ML estimates for materials that may not exist:

amorphous SiO2/HfO2 with a mixed-oxide dipole layer (50% V, 50% W) by ML-DFT (r2SCAN) (remark: a learned potential made the glass; this method failed a lab check; the HfO2 is largely crystalline) -> V_th shift -0.216 V
amorphous SiO2/HfO2 with a mixed-oxide dipole layer (75% Pr, 25% Ti) by ML-DFT (r2SCAN) (remark: a learned potential made the glass; this method failed a lab check; the HfO2 is largely crystalline) -> V_th shift -0.460 V
amorphous SiO2/HfO2 with an oxide layer of 50% Nd and 50% Sc by ML-DFT (r2SCAN) (remark: a learned potential made the glass; this method failed a lab check; the HfO2 is largely crystalline) -> V_th shift -0.381 V
amorphous SiO2/HfO2 with a mixed-oxide dipole layer (75% W, 25% Zr) by ML-DFT (r2SCAN) (remark: a learned potential made the glass; this method failed a lab check; the HfO2 is largely crystalline) -> V_th shift -0.177 V
amorphous SiO2/HfO2 with a mixed-oxide dipole layer (50% Nb, 50% Sm) by ML-DFT (r2SCAN) (remark: a learned potential made the glass; this method failed a lab check; the HfO2 is largely crystalline) -> V_th shift -0.253 V
amorphous SiO2/HfO2 with a mixed-oxide dipole layer (50% B, 50% V) by ML-DFT (r2SCAN) (remark: a learned potential made the glass; this method failed a lab check; the HfO2 is largely crystalline) -> V_th shift -0.195 V
amorphous SiO2/HfO2 with a mixed-oxide dipole layer (75% Te, 25% Ba) by ML-DFT (r2SCAN) (remark: a learned potential made the glass; this method failed a lab check; the HfO2 is largely crystalline) -> V_th shift -0.987 V
amorphous SiO2/HfO2 with a mixed-oxide dipole layer (50% Ac, 50% Ta) by ML-DFT (r2SCAN) (remark: a learned potential made the glass; this method failed a lab check; the HfO2 is largely crystalline) -> V_th shift -0.376 V
amorphous SiO2/HfO2 with a mixed-oxide dipole layer (50% Nb, 50% Tl) by ML-DFT (r2SCAN) (remark: a learned potential made the glass; this method failed a lab check; the HfO2 is largely crystalline) -> V_th shift -0.640 V
amorphous SiO2/HfO2 with a mixed-oxide dipole layer (75% Ti, 25% Lu) by ML-DFT (r2SCAN) (remark: a learned potential made the glass; this method failed a lab check; the HfO2 is largely crystalline) -> V_th shift -0.063 V
amorphous SiO2/HfO2 with a mixed-oxide dipole layer (50% Ba, 50% Li) by ML-DFT (r2SCAN) (remark: a learned potential made the glass; this method failed a lab check; the HfO2 is largely crystalline) -> V_th shift -1.199 V
amorphous SiO2/HfO2 with a mixed-oxide dipole layer (75% Ho, 25% Be) by ML-DFT (r2SCAN) (remark: a learned potential made the glass; this method failed a lab check; the HfO2 is largely crystalline) -> V_th shift -0.279 V
amorphous SiO2/HfO2 with a mixed-oxide dipole layer (50% Ce, 50% Ti) by ML-DFT (r2SCAN) (remark: a learned potential made the glass; this method failed a lab check; the HfO2 is largely crystalline) -> V_th shift -0.388 V
amorphous SiO2/HfO2 with a mixed-oxide dipole layer (75% Tl, 25% Y) by ML-DFT (r2SCAN) (remark: a learned potential made the glass; this method failed a lab check; the HfO2 is largely crystalline) -> V_th shift -1.024 V
amorphous SiO2/HfO2 with a mixed-oxide dipole layer (50% Tm, 50% Dy) by ML-DFT (r2SCAN) (remark: a learned potential made the glass; this method failed a lab check; the HfO2 is largely crystalline) -> V_th shift -0.316 V
amorphous SiO2/HfO2 with a mixed-oxide dipole layer (75% Ge, 25% Sm) by ML-DFT (r2SCAN) (remark: a learned potential made the glass; this method failed a lab check; the HfO2 is largely crystalline) -> V_th shift -0.169 V
amorphous SiO2/HfO2 with a mixed-oxide dipole layer (50% Pb, 50% Y) by ML-DFT (r2SCAN) (remark: a learned potential made the glass; this method failed a lab check; the HfO2 is largely crystalline) -> V_th shift -0.692 V
amorphous SiO2/HfO2 with a mixed-oxide dipole layer (75% Ti, 25% Bi) by ML-DFT (r2SCAN) (remark: a learned potential made the glass; this method failed a lab check; the HfO2 is largely crystalline) -> V_th shift -0.265 V
amorphous SiO2/HfO2 with a mixed-oxide dipole layer (50% Rb, 50% Ti) by ML-DFT (r2SCAN) (remark: a learned potential made the glass; this method failed a lab check; the HfO2 is largely crystalline) -> V_th shift -1.126 V
amorphous SiO2/HfO2 with an oxide layer of 75% Mo and 25% Sm by ML-DFT (r2SCAN) (remark: a learned potential made the glass; this method failed a lab check; the HfO2 is largely crystalline) -> V_th shift -0.301 V
amorphous SiO2/HfO2 with a mixed-oxide dipole layer (75% Cs, 25% Pb) by ML-DFT (r2SCAN) (remark: a learned potential made the glass; this method failed a lab check; the HfO2 is largely crystalline) -> V_th shift -1.960 V
amorphous SiO2/HfO2 with a mixed-oxide dipole layer (75% Li, 25% Pr) by ML-DFT (r2SCAN) (remark: a learned potential made the glass; this method failed a lab check; the HfO2 is largely crystalline) -> V_th shift -0.809 V
amorphous SiO2/HfO2 with a mixed-oxide dipole layer (50% Dy, 50% Y) by ML-DFT (r2SCAN) (remark: a learned potential made the glass; this method failed a lab check; the HfO2 is largely crystalline) -> V_th shift -0.390 V